These notes report only estimates from a machine-learned model of what the named methods would give, not calculations or measurements. Some random noise has been added.

The short answer is that the ML-r2SCAN interfacial segregation energy (energy at the preferred interface site, taking the semiconductor interior as zero) for one N atom in place of a host Si atom at the interface that Si(111) forms with Nb6C5 (remark: an idealized interface) is about -4.1 eV.
The ML-r2SCAN prediction for the segregation energy per atom (most stable interface position minus a position inside the semiconductor) of Sn on the Si sublattice at the interface that Si(001) forms with La (remark: an idealized interface) is -0.6 eV.
The value we adopt for the ML-r2SCAN best-site segregation energy of one Si atom in place of a host Ge atom at the boundary between Ge(110) and a film of Be (remark: an idealized interface) is 0.16 eV.
Q: What is the ML-r2SCAN best-site segregation energy for an extra Hf atom between lattice sites located at the Si(110)/TaGe2 boundary (remark: an idealized interface)? A: -3.00 eV.
With ML-r2SCAN+rVV10, the relaxed work of separation for Mo(110) on CoSi(110) (FeSi type) with 6.2 N atoms per square nanometre trapped beneath the film (remark: this method has passed no lab check, and failed one on pairs that react) is about 2.5 J m⁻².
For interstitial O at the Er/Si(111) interface (remark: an idealized interface), ML-r2SCAN gives the segregation energy per atom (most stable interface position minus a position inside the semiconductor) as -3.7 eV.
The ML-r2SCAN prediction for the segregation energy (energy change on moving the dopant from inside the semiconductor to its most stable interface site) of one Al atom in an interstitial position located at the Si(001)/NiGe boundary (remark: an idealized interface) is about -2.5 eV.
Within ML-HSE06, the binding energy (positive if they attract) (between neutral defects) for Mn on Sn's site next to interstitial S in rutile SnO2 (P42/mnm) comes to 1.89 eV.
With exchange and correlation described by ML-r2SCAN, the best-site segregation energy for an extra Mn atom between lattice sites at the Lu/Si(110) interface (remark: an idealized interface) is -2.2 eV.
Note that the ML-HSE06 binding energy (energy released on pairing) for neutral defects for a complex of a substitutional bromine impurity at the carbon site and a substitutional scandium impurity at the silicon site in 4H-SiC is about 3.44 eV.
